| Crystal | Space group | Method | High-frequency dielectric constant (HSE06) |
|---|---|---|---|
| LiIn2AgTe4 | Ibam, No. 72 | ML-HSE06, on the structure from r2SCAN+rVV10 | 7.71 |